ML-r2SCAN gives palladium in titanium at 550 K a segregation free energy at grain boundaries (ΔF_seg) of -0.33 eV.
ML-r2SCAN predicts that lanthanum in tantalum at 600 K has a segregation free energy at grain boundaries (ΔF_seg) of -1.35 eV.
ML-r2SCAN gives Bi in Mo at 400 K a segregation free energy at grain boundaries (ΔF_seg) of -1.65 eV.
ML-r2SCAN predicts that hafnium in gold at 600 K has a segregation free energy at grain boundaries (ΔF_seg) of -0.17 eV.
ML-r2SCAN gives nickel in titanium at 450 K a segregation free energy at grain boundaries (ΔF_seg) of -0.63 eV.
ML-r2SCAN predicts that Mg in Mo at 600 K has a segregation free energy at grain boundaries (ΔF_seg) of -0.52 eV.
ML-r2SCAN predicts that vanadium in tungsten at 400 K has a segregation free energy at grain boundaries (ΔF_seg) of -0.23 eV.
ML-r2SCAN predicts that lanthanum in aluminum at 500 K has a segregation free energy at grain boundaries (ΔF_seg) of -1.82 eV.
ML-r2SCAN predicts that aluminum in platinum at 600 K has a segregation free energy at grain boundaries (ΔF_seg) of -0.01 eV.
ML-r2SCAN predicts that lead in ruthenium at 600 K has a segregation free energy at grain boundaries (ΔF_seg) of -1.01 eV.
ML-r2SCAN gives strontium in ruthenium at 900 K a segregation free energy at grain boundaries (ΔF_seg) of -1.63 eV.
ML-r2SCAN gives lanthanum in molybdenum at 600 K a segregation free energy at grain boundaries (ΔF_seg) of -2.16 eV.
ML-r2SCAN predicts that phosphorus in copper at 750 K has a segregation free energy at grain boundaries (ΔF_seg) of -0.84 eV.
ML-r2SCAN gives manganese in platinum at 900 K a segregation free energy at grain boundaries (ΔF_seg) of 0.09 eV.
ML-r2SCAN gives cobalt in platinum at 550 K a segregation free energy at grain boundaries (ΔF_seg) of 0.04 eV.
ML-r2SCAN gives bromine in iridium at 900 K a segregation free energy at grain boundaries (ΔF_seg) of -1.72 eV.